SrSnVO5 (space group P-1, triclinic) was studied in ML-r2SCAN+U+rVV10, where its K0 equals 94 GPa.

Within ML-r2SCAN meta-GGA, V5Al6Pd (space group Cmmm, orthorhombic) is found to have a K0 of 123 GPa.

AgCuGeBS4 (space group P222_1, orthorhombic) was studied in ML-r2SCAN+rVV10, where its K0 equals 81 GPa.

Ag3Al4 (space group R-3m) was studied in ML-r2SCAN meta-GGA, where its K0 equals 99 GPa.